This document contains no calculations or measurements, only machine-learned estimates of what each named method would give. Some random noise has been added.

Modelling Sn(100) on Si3N4(0001) (β-silicon nitride structure) with Al at a dose of 8.7e14 cm^-2 between them (remark: this method failed its lab check) with ML-predicted r2SCAN+rVV10, one finds that the relaxed separation energy per unit area is 1.6 J/m2.
The relaxed film-substrate work of separation that ML-predicted r2SCAN+rVV10 assigns to a layer of Al(111) on a substrate of molybdenum disilicide-type MoSi2(101) with B at a dose of 1.2e15 cm^-2 sandwiched between them (remark: this method has passed no lab check, and failed one on pairs that react) is 1.9 J/m2.
Checked the ML-predicted r2SCAN+rVV10 work of adhesion (energy per area to part the interface into relaxed surfaces, leaving the impurity where the energy is lower) for Sn(100) deposited over Ti at 8.2 atoms per nm² on β-gallia-type Al2O3(100) (remark: this method failed a lab check: a work of adhesion's change between two substrates) and got 0.75 J/m².
For a system consisting of RuO2(110) (rutile structure) covered first with Mn at an areal density of 9.4 nm^-2 and then with Au(111) (remark: this method has passed no lab check, and failed one on pairs that react), the ML-predicted r2SCAN+rVV10 work of separation (relaxed separated slabs minus the joined interface, per unit area, with the impurity on its preferred side) is 2.3 J/m2.
Evaluating the work of separation (relaxed, with the impurity staying on whichever surface gives the lower energy) for TiSi(001) (FeB structure) coated with Ga(010), with an amount of Cl equivalent to 1.56 ML at the boundary (remark: not checked against measurements) with ML-predicted r2SCAN gives 0.2 J/m2.
In the ML-predicted r2SCAN+rVV10 description of a layer of In(101) on a substrate of BaWO4(001) (scheelite structure) with Ti impurities at 1.0e15 cm⁻² sandwiched between them (remark: this method failed a lab check: a work of adhesion's change between two substrates), the relaxed work of separation (impurity left on the energetically preferred surface) is 1.5 J/m².
Estimated relaxed separation work (lower of the values for leaving the impurity on the film or on the substrate) for the interface between RuAl(110) and ζ-Fe2N-type W2C(101) containing 5.9 atoms/nm² of O (remark: this method has passed no lab check, and failed one on pairs that react) (ML-predicted r2SCAN+rVV10): 1.98 J/m2.
